## Ag2 Al1 Ni4 Zr1 in R-3m
ML-r2SCAN results
spectral reflectance R(λ) at 633 nm: 56.6 %

## Ba2 Cr1 In2 in C2/m
ML-r2SCAN results
spectral reflectance R(λ) at 633 nm: 49.4 %

## As6 Y1 Zn6 in Immm
ML-r2SCAN results
spectral reflectance R(λ) at 633 nm: 35.8 %

## BaSr3CuAg4Pd3Pt4 in P3m1
ML-r2SCAN results
spectral reflectance R(λ) at 633 nm: 49.9 %

## Ag2 Cu1 in I4_1/acd
ML-r2SCAN results
spectral reflectance R(λ) at 633 nm: 92.5 %

## Pd2 Rh3 Si4 Y2 in Ibam
ML-r2SCAN results
spectral reflectance R(λ) at 633 nm: 51.5 %

## Ag8 Ni8 Sn3 Y16 in P-6
ML-r2SCAN results
spectral reflectance R(λ) at 633 nm: 53.1 %

## Ca1 Cu8 Gd1 La1 Mg4 Sr1 in Cm
ML-r2SCAN results
spectral reflectance R(λ) at 633 nm: 67.7 %

## Sc4Ni5Zr in P4/mmm
ML-r2SCAN results
spectral reflectance R(λ) at 633 nm: 38.5 %

## Bi1 Ca2 La3 Sn4 in P-4m2
ML-r2SCAN results
spectral reflectance R(λ) at 633 nm: 47.8 %

## Ga3 Mg1 in Pmm2
ML-r2SCAN results
spectral reflectance R(λ) at 633 nm: 89.1 %

## Ga6 Pt4 Ra1 in P-6m2
ML-r2SCAN results
spectral reflectance R(λ) at 633 nm: 68.5 %

## Cu1 La2 Ni1 in P4mm
ML-r2SCAN results
spectral reflectance R(λ) at 633 nm: 61.3 %

## Ba2 Bi1 Co3 Sn4 in P-4m2
ML-r2SCAN results
spectral reflectance R(λ) at 633 nm: 51.2 %

## Hf1 In3 Pd4 in I4/mmm
ML-r2SCAN results
spectral reflectance R(λ) at 633 nm: 56.7 %

## Ir1 Mn3 Y2 in R-3m
ML-r2SCAN results
spectral reflectance R(λ) at 633 nm: 53.8 %

## In1 Zr2 in P-62m
ML-r2SCAN results
spectral reflectance R(λ) at 633 nm: 53.9 %

## Al16 La6 P3 Rh36 Y14 in Pm
ML-r2SCAN results
spectral reflectance R(λ) at 633 nm: 53.2 %

## Pt1 Rh4 Sc3 Zn4 in Pnma
ML-r2SCAN results
spectral reflectance R(λ) at 633 nm: 57.6 %

## P3 Rh4 Sc1 Sr2 in P-4m2
ML-r2SCAN results
spectral reflectance R(λ) at 633 nm: 44.0 %

## Cu5 Ga6 Mg1 in Immm
ML-r2SCAN results
spectral reflectance R(λ) at 633 nm: 77.0 %

## Ho3 In2 La1 Pb3 in Pm-3m
ML-r2SCAN results
spectral reflectance R(λ) at 633 nm: 57.7 %

## Au4 Hf3 Pd6 Te1 in Cmcm
ML-r2SCAN results
spectral reflectance R(λ) at 633 nm: 50.1 %

## S4 Se9 Sn16 Te3 in Fmmm
ML-r2SCAN+rVV10 results
spectral reflectance R(λ) at 633 nm: 59.9 %